Calculated results with some random noise added

approximate hybrid DFT (HSE06) predicts that a complex of an Y atom occupying a Hf lattice site and an Y atom occupying a Hf lattice site (YHf–YHf) in o-hafnium(IV) oxide (No. 29) (remark: the host may rearrange around Y_Hf–Y_Hf(+1)) has a transition level above valence band (+1/0) of 0.67 eV. approximate hybrid DFT (HSE06) predicts that a complex of a Ge atom occupying an Al lattice site and a Zr atom occupying an Al lattice site (GeAl–ZrAl) in sapphire (aluminum(III) oxide) has a transition level above valence band (-1/-2) of 6.73 eV. approximate hybrid DFT (HSE06) gives Ge on Ga's site next to N on O's site in beta-Ga2O3 (C2/m) a transition level above valence band (+2/+1) of 1.3 eV. approximate hybrid DFT (HSE06) predicts that a complex of a Ge atom occupying a La lattice site and a N atom occupying an O lattice site (GeLa–NO) in hexagonal lanthanum sesquioxide (No. 164) (remark: the host may rearrange around Ge_La–N_O(-2)) has a transition level above valence band (0/-2) of 3.8 eV. approximate hybrid DFT (HSE06) gives N on O's site next to Si on Zr's site in monoclinic ZrO2 (P21/c) a transition level above valence band (+3/+2) of 2.36 eV. approximate hybrid DFT (HSE06) predicts that a complex of a C atom occupying an O lattice site and a Ga atom occupying an In lattice site (CO–GaIn) in bixbyite diindium trioxide (remark: C_O–Ga_In(+6) may not be converged) has a transition level above valence band (+6/+4) of 1.51 eV. approximate hybrid DFT (HSE06) gives a complex of a P atom occupying a Si lattice site and a native O interstitial (P(Si)–O(i)) in alpha-quartz silicon(IV) oxide (No. 154) (remark: the host may rearrange around P_Si–O_i(-3); P_Si–O_i(-3) may not be converged; at or just beyond a band edge in HSE06) a transition level above valence band (-1/-3) of 8.13 eV. approximate hybrid DFT (HSE06) predicts that a complex of a Ga atom occupying an Al lattice site and a N vacancy (GaAl–VN) in wurtzite aluminium nitride (No. 186) has a transition level above valence band (+1/0) of 3.94 eV. approximate hybrid DFT (HSE06) gives a complex of a B atom occupying a Si lattice site and a Si vacancy (BSi–VSi) in 4H-carborundum (remark: B_Si–v_Si(-4) may not be converged; B_Si–v_Si can rearrange into a lower defect) a transition level above valence band (-3/-4) of 3.2 eV. approximate hybrid DFT (HSE06) gives Ta on Hf's site next to interstitial O in HfZrO4 (Pc) (an ordered alloy) a transition level above valence band (-1/-2) of 4.96 eV. approximate hybrid DFT (HSE06) predicts that a complex of a Ge atom occupying a Ga lattice site and a Ga vacancy (GeGa–VGa) in hexagonal gallium mononitride has a transition level above valence band (0/-1) of 0.9 eV. approximate hybrid DFT (HSE06) predicts that a complex of a B atom occupying a Si lattice site and O at an interstitial site (B(Si)–O(i)) in zinc-blende SiGe (No. 216) (alloy with ordered site occupancy) (remark: at or just beyond a band edge in HSE06) has a transition level above valence band (+1/-1) of 0.03 eV. approximate hybrid DFT (HSE06) gives a complex of a Ge substitutional and a Se substitutional (GeSi–SeSi) in elemental silicon-I a transition level above valence band (+2/+1) of 0.27 eV. approximate hybrid DFT (HSE06) gives a complex of a B-on-N antisite defect and a C atom occupying a N lattice site (BN–CN) in h-boron nitride (No. 194) (remark: B_N–C_N(+3) may not be converged) a transition level above valence band (+3/+1) of 0.09 eV. approximate hybrid DFT (HSE06) predicts that a complex of a S atom occupying an As lattice site and a Sn atom occupying a Ga lattice site (SAs–SnGa) in zinc-blende gallium monoarsenide has a transition level above valence band (+2/0) of 1.49 eV. approximate hybrid DFT (HSE06) predicts that a complex of a Ge atom occupying a Si lattice site and a Mg atom occupying a Si lattice site (GeSi–MgSi) in β-trisilicon tetranitride (remark: the host may rearrange around Ge_Si–Mg_Si(+1)) has a transition level above valence band (+1/0) of -0.12 eV.